Fe2YF9 (P-3m1), (10-13) surface plane, from the bulk band edges by ML-r²SCAN+U -> ionization potential 10.6 eV
Pt4BeZn3 (P4/mmm), (110) surface plane by ML-r²SCAN -> work function 5.0 eV
junction between BaTiO3 and SrSn0.75Hf0.25O3, strained to SrTiO3 (001) by an ML model of a dielectric-dependent hybrid + SOC (remark: this method failed a lab check) -> electron barrier from the first layer into the second 1.5 eV
In0.3125Ga0.6875As0.6875P0.3125/MgS0.3125Se0.6875 on GaSb(001) by ML-HSE06 + SOC (remark: this method failed a lab check) -> electron barrier from the first layer into the second 1.1 eV